Approximate values from a learned model for possibly hypothetical materials (not simulated directly)

ML-HSE run on NaOsCl6 (space group P42/m) finished: predicted VBM–CBM gap = 2.23 eV
ML-HSE run on TaFeAg₂Te₇Pt (space group I4mm) finished: predicted VBM–CBM gap = 0.00 eV